{"compound": "I impurity in Pt at T = 400 K", "method": "ML-r²SCAN", "free energy of grain boundary segregation [eV]": -1.1}
{"compound": "O8Pr2SbV", "space_group": "#2", "system": "substitutional Cl impurity at the O site (Cl_O)", "method": "ML-r2SCAN with HSE06 band edges", "remark": "further charges may be stable; 4f levels left out", "(+/0) thermodynamic transition level above the valence band edge [eV]": 2.9}